Estimates, from a fitted model

# ML-estimated a lattice parameter [Å]; ML-estimated highest zone-centre phonon frequency [wavenumbers]
Cs2K6Ge3Te14 (P-3m1): 10.08 266
Rb2Sr2Mo3O12 (P2_13): 9.70 943
KTaMoO6 (Fd-3m): 10.37 1046
CuAlFeO4 (Fd-3m): 8.53 733
Zr1.52Nb0.48Al0.5Sn0.5C (P6_3/mmc): 3.282 584
K4WNi2O6 (P2_13): 7.94 801
Rb3Tb2Br9 (R-3c): 9.81 195
La3MnAlTe7 (P6_3): 11.15 270
C3Rb15PO6S (P63): 11.88 1003
Fe0.95Co0.05 (Im-3m): 4.392 314
NdN0.58Si1.42 (I4_1/amd): 5.110 551
CaPbBr6 (R-3): 8.43 212
LuNaRb2Br6 (Fm-3m): 11.00 205
Ce9Fe26P12 (P-6m2): 6.41 384
Nd9Bi5O5 (P4/n): 6.75 347
BaSi2Ru2 (I4/mmm): 4.236 428
ErO2C2 (P4/mbm): 5.347 2069
YSiAg (P-62m): 7.03 295
CsHoSe2 (R-3m): 4.220 180
LiAgO (I-4m2): 8.09 597
Nb0.522Mo0.453I0.15Co1.875 (Fd-3m): 8.09 338
Li3NdP2 (P-3m1): 4.143 403
ErSi2Ti2 (I4/mmm): 4.038 416
Tm3Mn3Al2Si (P-62m): 7.46 369
CeSr2Si2 (P4/mmm): 5.546 302
K2WF6 (P-3m1): 5.896 617
Ho0.2La0.8LiO8W2 (I4_1/a): 5.364 927
Ba0.8Sr0.2F2 (Fm-3m): 6.77 302
DySeF (P4/nmm): 3.996 329
HfNBr0.679Cl0.021 (R-3m): 3.546 713
TbAgSe2 (R-3m): 5.532 181
Sc3PdBr (Pm-3m): 6.33 267